Estimated by a model fitted to DFT

C on Si's site next to Pt on C's site in 4H-SiC (P63mc) was studied in ML-estimated DFT-HSE06 (remark: shallow levels aren't counted), where its (-1/-2) CTL above the VBM equals 3.09 eV.

Within ML-estimated DFT-HSE06, the arsenic–vacancy complex (As_{O}–V_{Al}) in α-alumina (remark: shallow levels aren't counted) is found to have a (-1/-2) CTL above the VBM of 3.22 eV.

Within ML-predicted DFT-HSE06, the aluminum–iron complex (Al_{Hf}–Fe_{Hf}) in ordered Hf0.5Zr0.5O2 (Pc) (ordered arrangement of the alloy atoms) (remark: shallow levels aren't counted) is found to have a (-3/-4) CTL above the VBM of 5.39 eV.

Rhenium on the tin site paired with the tin vacancy in romarchite (tin monoxide) was studied in ML-estimated DFT-HSE06, where its binding energy for Re_{Sn}^{+3} + V_{Sn}^{-2} -> (Re_{Sn}–V_{Sn})^{+1} (positive means attraction) equals 1.72 eV.

Diffusion of interstitial aluminum in diamond-cubic silicon (-1 charge state) was studied in ML-predicted DFT-r2SCAN, where its migration barrier equals 0.97 eV.

Within ML-predicted DFT-r2SCAN, diffusion of interstitial manganese in β-silicon nitride (+1 charge state) is found to have a migration barrier of 0.2 eV.

Migration of the Se_{O}–V_{O} pair in α-quartz silica (neutral) was studied in ML-predicted DFT-HSE06, where its migration barrier equals 5.18 eV.

The iron–iron complex (Fe_{Ga}–Fe_{Ga}) in β-gallium oxide (C2/m) was studied in ML-estimated DFT-HSE06, where its binding energy for E_F at the CBM (positive means attraction) equals -0.33 eV.

Within estimated DFT-HSE06, the copper–molybdenum complex (Cu_{Hf}–Mo_{Hf}) in hafnium oxide (Pca21) is found to have a binding energy for neutral defects (positive means attraction) of 4.22 eV.

Diffusion of interstitial ruthenium in zinc-blende aluminum arsenide (neutral) was studied in ML-estimated DFT-r2SCAN, where its migration barrier equals 1.09 eV.

Within ML-predicted DFT-HSE06, diffusion of interstitial palladium in tetragonal zirconia (neutral) is found to have a migration barrier of 1.2 eV.

Within ML-estimated DFT-HSE06, interstitial Ga next to interstitial Ga in wurtzite GaN (P63mc) (remark: shallow levels aren't counted) is found to have a (+2/+1) CTL above the VBM of 2.78 eV.

Zirconium incorporated on the indium sublattice adjacent to the vanadium interstitial in bixbyite indium oxide was studied in ML-predicted DFT-HSE06 (remark: shallow levels aren't counted), where its (+2/+1) CTL below the CBM equals 0.01 eV.

Within ML-estimated DFT-HSE06, the aluminum–tantalum complex (Al_{Zn}–Ta_{Zn}) in sphalerite zinc selenide is found to have a binding energy for neutral defects (positive means attraction) of 0.55 eV.

Mo on Ti's site next to interstitial F in anatase TiO2 (I41/amd) was studied in ML-predicted DFT-HSE06, where its binding energy for Mo_{Ti}^{+1} + F_{i}^{-1} -> (Mo_{Ti}–F_{i})^{0} (positive means attraction) equals 0.12 eV.

Within ML-estimated DFT-HSE06, the beryllium–sodium complex (Be_{i}–Na_{i}) in carbon (Fd-3m) (remark: shallow levels aren't counted) is found to have a (0/-1) CTL above the VBM of 5.03 eV.